Approximate values from a learned model for real and hypothetical materials

At the ML-DFT (r2SCAN) level, Ti4FeN2 (Cmcm) shows an incompressibility of 205 GPa. At the ML-DFT (r2SCAN) level, Pr5Ru2O12 (C2/m, monoclinic) shows an incompressibility of 150 GPa.